These calculated values have been blurred a little, so none is exact.

[approximate HSE] The E_bind for neutral pair from neutral constituents (positive means attraction) for the complex formed by nitrogen replacing carbon and a hydrogen interstitial (N_C–H_i) in 4H-carborundum (P63mc) is 2.78 eV.
The table lists the approximate r²SCAN unrelaxed Wad for the a-ZrO2–largely disordered BaZr interface, with 7 O/nm² at the interface (remark: a learned potential made the glass) as about 3.32 J/m^2.
With the approximate HSE functional, the E_bind for Fermi level at the valence band maximum (positive means attraction) for the complex formed by nitrogen replacing oxygen and a hydrogen interstitial (N_O–H_i) in zincite (zinc monoxide) (remark: N_O–H_i(+4) may not be converged; the host may rearrange around N_O(+3)) works out to -0.9 eV.
Estimated transition level ε(-2/-3) measured from the VBM for F on O's site next to a vacancy of O in monoclinic HfO2 (P21/c) (remark: at or just beyond a band edge in HSE06) (approximate r²SCAN): about 4.98 eV.
With approximate r²SCAN, the E_bind for Si_C (q = 0) + V_C (q = 0) -> (Si_C-V_C) (q = 0) (positive means attraction) for the complex formed by silicon on the carbon site and the carbon vacancy (SiC–VC) in 4H-carborundum (remark: Si_C–v_C can rearrange into a lower defect) is 1.64 eV.
Density functional theory with approximate r2SCAN+rVV10 with HSE06 band edges puts the conduction band offset of SnSe2 with respect to Mo0.25W0.75Te2 for monolayer SnSe2 stacked on monolayer Mo0.25W0.75Te2 (remark: unreliable, as it has next to no gap) at about -1.27 eV.
For a system consisting of ruthenium-vacancy-assisted migration of ruthenium-site chromium in hcp elemental ruthenium, the approximate r²SCAN solute-vacancy binding energy (positive = attractive) is about 0.03 eV.
Density functional theory with approximate HSE puts the ΔE_seg (GaN bulk → interface) for interfacial N-site C in the Al0.25Ga0.75N/GaN(0001) heterostructure (2.85×10¹⁴ per cm²) at 0.0 eV.
The short answer is that the approximate r²SCAN Em (3D) for titanium-vacancy-assisted migration of titanium-site copper in rock-salt titanium(III) nitride is about 3.29 eV.
Turning to the In0.875Ga0.125P–InAs0.875P0.125 heterointerface, coherently strained to (001)-oriented In0.6875Al0.3125As, the approximate HSE06 with spin–orbit coupling valence band offset of In0.875Ga0.125P with respect to InAs0.875P0.125 amounts to about -0.28 eV.
If you need the E_bind for neutral pair from neutral constituents (positive means attraction) for the complex formed by silicon replacing yttrium and a hydrogen interstitial (Si_Y–H_i) in bixbyite yttrium sesquioxide, approximate HSE gives about 3.0 eV.
The approximate r2SCAN (VASP, relaxed) number for the segregation energy E_seg from the bulk of Ga substituting for Si in the film (site 1, 1 Ge and 3 Si neighbors) of the amorphous Ti0.50(Si,Ge)0.50/Si0.5Ge0.5 contact (sample 7) is about -0.08 eV.
